# Surrogate-model predictions

ML-DFT (r2SCAN) run on Lu2SiO5 (P21) finished: mean linear CTE at 300 K = 5.3 ×10⁻⁶ K⁻¹
ML-DFT (r2SCAN) run on Al alloyed with Au (T = 800 K) finished: GB segregation free energy = -0.43 eV
ML-r2SCAN+rVV10 run on Ta4AlC3 (0001) (P6_3/mmc)/ZrO2 (001) (P4_2/nmc) interface (remark: this method failed a lab check) finished: separation work = 2.51 J/m2
ML-hybrid DFT (HSE06) run on ZnLi2SiSeTe3 (No. 8) finished: clamped-ion dielectric permittivity ε(∞) = 5.98
ML-DFT (r2SCAN) run on Pd3Zn2Hf2 (No. 63) finished: predicted electronic band gap = 0.00 eV
ML-r2SCAN+rVV10 run on amorphous La2O3-P2O5-TiO2 (molar ratio 59.1:22.7:18.2) (remark: a learned potential made the glass) finished: density ρ = 5.34 g/cm3
an ML model of a dielectric-dependent hybrid + spin-orbit coupling run on BiScO3/PbZr0.25Ti0.75O3 on SrTiO3(001) (remark: this method failed a lab check) finished: valence band offset of BiScO3 with respect to PbZr0.25Ti0.75O3 = -0.09 eV
ML-hybrid DFT (HSE06) run on WMg2H8 (No. 121), Zn atom occupying a H lattice site (ZnH) (remark: further charges may be stable) finished: (0/−1) acceptor level above the valence band = 2.54 eV
ML-r2SCAN+rVV10 run on P2TeSe5 (P21/m), (100) surface finished: IP = 5.57 eV
ML-DFT (r2SCAN) run on Sc15Si6BP3C2 (No. 193) finished: predicted electronic band gap = 0.00 eV
ML-r2SCAN+rVV10 run on (01-11) Zn2IrSb surface (No. 164) finished: E_surf = 0.86 J/m2
ML-HSE06 + spin-orbit coupling run on junction between In0.3125Ga0.6875As0.4375P0.5625 and In0.375Al0.625P grown on GaAs(001) (remark: this method failed a lab check) finished: valence band offset of In0.3125Ga0.6875As0.4375P0.5625 with respect to In0.375Al0.625P = 0.58 eV
ML-DFT (r2SCAN) run on Zn4Pt2Zr3 (No. 6) finished: predicted electronic band gap = 0.00 eV
ML-r2SCAN+rVV10 with HSE06 band edges run on MgCl2 (0001) (P-3m1) with a Sb2Te2Se (0001) (R-3m) overlayer, coincidence cell 2 finished: valence band offset of Sb2Te2Se with respect to MgCl2 = 4.34 eV
ML-DFT (r2SCAN) run on Ni5Pd (No. 164), palladium–nickel anti-site defect pair, charge: 0 finished: formation energy of a close antisite pair = -0.03 eV
ML-DFT (r2SCAN) run on Al3MgGeN5 (No. 194) finished: ε_elec from r2SCAN = 4.63